Estimates, from a fitted model

Table. ML-estimated volume per atom [Å³].
Bi4CdC6O12 = 15.07
Pr3In2Ga3O12 = 13.26
BiMg3Ba4O12 = 14.18
GdP4H4NO8F8 = 12.85
P2_1/m TmRb3Se3 = 35.8
I-4 Cu2Ga0.98In0.02BS4 = 16.52
Dy5LuO10Zn = 14.20
Pd4GaH12NO = 8.95